These calculated values have been blurred a little, so none is exact

## 4H-SiC (P6_3mc, #186), N-C pair (N_C–C_Si)
approximate HSE06 results
association energy for Fermi level at the valence band maximum (isolated defects minus complex): 0.06 eV

## GaN (gallium nitride), N-P pair (N_i–P_N)
approximate HSE06 results
association energy for P_N⁰ + N_i⁰ ⇌ (P_N-N_i)⁰ (isolated defects minus complex): 0.22 eV

## C (Fd-3m), O on C's site next to Sn on C's site
approximate HSE06 results
association energy for O_C²⁺ + Sn_C⁰ ⇌ (O_C-Sn_C)²⁺ (isolated defects minus complex): 2.87 eV

## β-Ga2O3 (C2/m), Ca on Ga's site next to Sn on Ga's site
approximate HSE06 results
association energy for Ca_Ga⁻ + Sn_Ga⁺ ⇌ (Ca_Ga-Sn_Ga)⁰ (isolated defects minus complex): 0.37 eV